Machine-learning estimates, not calculations

With ML-hybrid DFT (HSE06), we obtain for the Cl_{i}-N_{P} associate in zinc-blende InP [F-43m, no. 216] (remark: shallow levels aren't counted) a transition level above valence band (+1/-1) of 0.95 eV.

Calculations on the Cl_{O}-Al_{Mg} associate in B1 MgO with ML-hybrid DFT (HSE06) (remark: shallow levels aren't counted) yield a transition level above valence band (+1/0) of 6.22 eV.

Calculations on the Fe_{i}-Fe_{i} associate in diamond-cubic Ge with ML-estimated hybrid DFT (HSE06) (remark: shallow levels aren't counted) yield a transition level above valence band (+2/+1) of 0.26 eV.

Calculations on the Cu_{i}-N_{O} associate in alpha-quartz GeO2 [P3_121, no. 152] with surrogate hybrid DFT (HSE06) (remark: shallow levels aren't counted) yield a transition level above valence band (+1/0) of 2.53 eV.

Calculations on the Li_{i}-B_{Zr} associate in ZrSiO4 [I4_1/amd, no. 141] with estimated hybrid DFT (HSE06) (remark: shallow levels aren't counted) yield a transition level above valence band (0/-1) of 5.34 eV.

Calculations on the complex formed by a vanadium interstitial and P at the C position in 4H-SiC [P6_3mc, no. 186] with ML-predicted hybrid DFT (HSE06) (remark: shallow levels aren't counted) yield a transition level above valence band (+3/+2) of 0.89 eV.

Calculations on the Mn_{Ga}-Ba_{In} associate in CuAu-type In0.5Ga0.5As (ordered mixed crystal) with ML-predicted hybrid DFT (HSE06) (remark: shallow levels aren't counted) yield a transition level above valence band (0/-1) of 0.25 eV.

With surrogate hybrid DFT (HSE06), we obtain for the C_{i}-Cd_{C} associate in cubic diamond (C) (remark: shallow levels aren't counted) a transition level above valence band (-1/-2) of 4.12 eV.

Calculations on the K_{i}-S_{O} associate in baddeleyite-type HfO2 with estimated hybrid DFT (HSE06) (remark: shallow levels aren't counted) yield a transition level above valence band (+5/+3) of 1.29 eV.

Calculations on the Zr_{Al}-In_{Al} associate in wurtzite AlN [P6_3mc, no. 186] with ML-predicted hybrid DFT (HSE06) (remark: shallow levels aren't counted) yield a transition level above valence band (0/-1) of 5.05 eV.

Calculations on the Ge_{Zr}-Cd_{Zr} associate in ordered Hf0.5Zr0.5O2 [Pc, no. 7] (ordered mixed crystal) with ML-predicted hybrid DFT (HSE06) (remark: shallow levels aren't counted) yield a transition level above valence band (0/-1) of 1.17 eV.

Calculations on the La_{Zn}-C_{O} associate in B4 ZnO with ML-hybrid DFT (HSE06) (remark: shallow levels aren't counted) yield a transition level above valence band (+2/+1) of 0.67 eV.

Calculations on the H_{i}-Bi_{Si} associate in zinc-blende Si0.5Ge0.5 (ordered mixed crystal) with estimated hybrid DFT (HSE06) (remark: shallow levels aren't counted) yield a transition level above valence band (+2/0) of 0.02 eV.

Calculations on F on O's site next to interstitial C in wurtzite BeO [P63mc] with ML-predicted hybrid DFT (HSE06) (remark: shallow levels aren't counted) yield a transition level above valence band (+5/+3) of 0.99 eV.

With surrogate hybrid DFT (HSE06), we obtain for the Mg_{Ga}-Cd_{Ga} associate in monoclinic Ga2O3 (remark: shallow levels aren't counted) a transition level above valence band (0/-1) of 1.04 eV.

With ML-hybrid DFT (HSE06), we obtain for the F_{i}-Re_{Zr} associate in monoclinic ZrO2 [P2_1/c, no. 14] (remark: shallow levels aren't counted) a transition level above valence band (-2/-3) of 5.02 eV.

With ML-hybrid DFT (HSE06), we obtain for the Ga_{Al}-Fe_{La} associate in rhombohedral perovskite LaAlO3 (remark: shallow levels aren't counted) a transition level above valence band (+3/+2) of 0.06 eV.

Calculations on the Mo_{W}-C_{W} associate in 2H-WSe2 [P6_3/mmc, no. 194] with ML-hybrid DFT (HSE06) (remark: shallow levels aren't counted) yield a transition level above valence band (0/-1) of 0.57 eV.

Calculations on the Sn_{Al}-Ca_{Al} associate in alpha-Al2O3 [R-3c, no. 167] with ML-predicted hybrid DFT (HSE06) (remark: shallow levels aren't counted) yield a transition level above valence band (+2/+1) of 0.32 eV.

Calculations on the Na_{i}-O_{S} associate in zinc-blende ZnS with ML-estimated hybrid DFT (HSE06) (remark: shallow levels aren't counted) yield a transition level above valence band (+1/-1) of 3.35 eV.

With ML-hybrid DFT (HSE06), we obtain for the Sr_{Sn}-K_{Sn} associate in alpha-SnO (remark: shallow levels aren't counted) a transition level above valence band (0/-1) of 0.22 eV.

With ML-estimated hybrid DFT (HSE06), we obtain for Sc on Ti's site next to a vacancy of Ti in rutile TiO2 [P42/mnm] (remark: shallow levels aren't counted) a transition level above valence band (0/-1) of 0.59 eV.

With ML-hybrid DFT (HSE06), we obtain for the Ti_{B}-Mg_{B} associate in h-BN [P6_3/mmc, no. 194] (remark: shallow levels aren't counted) a transition level above valence band (+2/+1) of 0.28 eV.

Calculations on the Mn_{Ga}-Lu_{Ga} associate in wurtzite GaN [P6_3mc, no. 186] with estimated hybrid DFT (HSE06) (remark: shallow levels aren't counted) yield a transition level above valence band (0/-1) of 1.73 eV.